formula, symmetry, method, reflectance at 450 nm [%]
CHf2Pt, #166, ML-DFT-r2SCAN, 41
Au6Ca2RhZn, #12, ML-DFT-r2SCAN, 56
Ag2InY, #194, ML-DFT-r2SCAN, 49
InFe2La3, P6/mmm, ML-DFT-r2SCAN, 54
Ca5Ga5In, #187, ML-DFT-r2SCAN, 56
Mg3NiPd2Ga3, P-62m, ML-DFT-r2SCAN, 55
AgSi2Zn6, #12, ML-DFT-r2SCAN, 64
PbPt2Sc2, #127, ML-DFT-r2SCAN, 53
Ag3Ba2PZn4, #115, ML-DFT-r2SCAN, 57
Ca2NiCu, I41/amd, ML-DFT-r2SCAN, 53
CMnRh3, #63, ML-DFT-r2SCAN, 55
Ac8PSb3Te4, #166, ML-r²SCAN+rVV10, 31
Y2RuIrGe4, Amm2, ML-DFT-r2SCAN, 43
Tb3Rh3Sn, R-3m, ML-DFT-r2SCAN, 47
Co4Ru3Zn, #166, ML-DFT-r2SCAN, 66
C2NbU, #166, ML-DFT-r2SCAN, 42
Li2Os2Y, #70, ML-DFT-r2SCAN, 52
InN3Sn4Sr2, #115, ML-DFT-r2SCAN, 43
FeIr4Si5, #123, ML-DFT-r2SCAN, 42
BiNa2S, #156, ML-DFT-r2SCAN, 27
AuSbTe2, #166, ML-r²SCAN+rVV10, 84
Ag9Al2La3, #67, ML-DFT-r2SCAN, 54
Cu4Pt2Si3Sr9, #166, ML-DFT-r2SCAN, 41
Co3Cu7Pt3RhSr, #225, ML-DFT-r2SCAN, 57